Machine-learning estimates for real and hypothetical materials:

With ML-r2SCAN, we obtain for TbDyAg₂S₄ (Cmcm) a static permittivity of 18.5.
With ML-r2SCANh, we obtain for MgAl₂SiC₃ (Pmmn) a static permittivity of 19.8.
Calculations on Sr₂CaC₆O₆N₆ (P4̄n2) with ML-r2SCAN yield a static permittivity of 8.2.
Calculations on KSr₃TaO₆ (R3̄c) with ML-r2SCAN yield a static permittivity of 15.4.